Surrogate-model predictions

crystal, symmetry, system, functional, migration barrier [eV]
diamond-cubic Ge, Fd-3m, "diffusion of Ge-site Fe via Ge vacancies, q = +1", surrogate DFT-r2SCAN, 0.86
zircon-type ZrSiO4, I41/amd, "N_i diffusion, q = +1", ML-predicted DFT-HSE06, 2.17
3C-SiC, F-43m, "diffusion of C-site As via C vacancies, q = -1", estimated DFT-HSE06, 4.32
tetragonal ZrO2, P42/nmc, "Pt_i diffusion, q = 0", ML-DFT-r2SCAN, 1.48
zinc-blende BAs, F-43m, "interstitial vanadium diffusion, q = +2", ML-estimated DFT-r2SCAN, 2.78
La2O3, P-3m1, "Ta migration by the interstitial mechanism, hexagonal, charge +2", estimated DFT-HSE06, 1.72
wurtzite BeO, P63mc, "Ba_i diffusion, q = +2", ML-predicted DFT-r2SCAN, 1.92
SiO2, P3221, "B migration by the interstitial mechanism, α-quartz, charge +1", ML-predicted DFT-HSE06, 1.69
GaP, F-43m, "Y migration by the interstitial mechanism, zinc-blende, charge +3", ML-DFT-r2SCAN, 1.79
ordered zinc-blende Si0.5Ge0.5, F-43m, "Fe_i diffusion, q = +3", surrogate DFT-r2SCAN, 0.85
rhombohedral LaAlO3, R-3c, "Mn_i diffusion, q = 0", estimated DFT-r2SCAN, 1.58
β-Ga2O3, C2/m, "diffusion of Ga-site As via Ga vacancies, q = -3", estimated DFT-r2SCAN, 2.69
garnet Y3Al5O12, Ia-3d, "In_i diffusion, q = +1", ML-DFT-HSE06, 0.71
zinc-blende ZnTe, F-43m, "diffusion of Zn-site Fe via Zn vacancies, q = -3", ML-predicted DFT-r2SCAN, 1.31
zinc-blende GaSb, F-43m, "Ti_i diffusion, q = +4", ML-predicted DFT-r2SCAN, 1.4
wurtzite AlN, P63mc, "Mn_i diffusion, q = +1", surrogate DFT-r2SCAN, 2.65
Si, Fd-3m, "Pt migration by the vacancy mechanism, diamond-cubic, on Si's site, paired with a vacancy of Si, charge -1", estimated DFT-r2SCAN, 1.37
zircon-type HfSiO4, I41/amd, "S_i diffusion, q = 0", surrogate DFT-HSE06, 0.64
wurtzite GaN, P63mc, "Au_i diffusion, q = -1", ML-DFT-r2SCAN, 0.81
corundum Al2O3, R-3c, "Sb_i diffusion, q = +3", surrogate DFT-r2SCAN, 3.08
ZnS, F-43m, "Ga migration by the interstitial mechanism, zinc-blende, charge +3", ML-predicted DFT-r2SCAN, 1.36
ZnSe, F-43m, "Ge migration by the interstitial mechanism, zinc-blende, charge 0", ML-DFT-HSE06, 0.61
bixbyite Sc2O3, Ia-3, "Pd_i diffusion, q = +1", surrogate DFT-HSE06, 1.33
fluorite-type CoSi2, Fm-3m, diffusion of Si-site Nb via Si vacancies, surrogate DFT-r2SCAN, 2.11